Learned estimates of DFT results for possibly hypothetical materials (not calculations)

When tetragonal Ba₂Nb₂In₅Te₄Br₁₇ [I4₁/a] is calculated with ML-r2SCAN with spin–orbit coupling, the valence spin splitting is 0.00 meV.
We ran ML-DFT (r2SCAN) on cubic La₁₇HfSe₈S₁₆ [Fm3̄m] and found that its interband ε2 (5 eV) is 6.84.
When monoclinic La₆Yb₂MnAlS₁₄ [P2₁] (at 300 K) is calculated with ML-r2SCAN+rVV10, the frequency below which heat is carried (90%) is 69.3 cm-1.
We ran ML-r2SCAN+rVV10 shifted to the HSE06 gap on triclinic C₁₀H₇F₃N₂O₂Mo [P1̄] and found that its predicted onset above band gap is 0.042 eV.